Approximate values from a learned model (not simulated directly):

Calculations on a trigonal hafnium disulfide (0001)/cubic gallium arsenide (111)B junction with ML-r2SCAN+rVV10 (remark: this method failed a lab check) yield a work of separation of 0.37 J/m². With ML-r2SCAN+U, we obtain for Co and Zr on each other's sites in CoZrBr6 (space group R-3) (charge: 0) an energy to exchange two nearby atoms of 1.70 eV. Calculations on LiB₆O₉F (space group Pna2₁, #33) with ML-r2SCAN yield a shear modulus of 24.6 GPa. Calculations on yttrium dodecaboride deposited on diamond(111) with ML-r2SCAN with HSE06 band edges (remark: this method failed a lab check) yield an electron barrier of 4.62 eV.